Machine-learning estimates, not calculations

With estimated r2SCAN+rVV10, we obtain for the HfO₂ (100) (Pca2₁)/CaZnF₄ (001) (I4₁/a) interface a work of separation of 2.3 J m⁻². Calculations on corundum-type Al₂O₃ (0001) with a Cu₃Au (111) overlayer with estimated r2SCAN+rVV10 (remark: this method failed a lab check: a work of adhesion's change between two substrates) yield a work of separation of 1.3 J m⁻².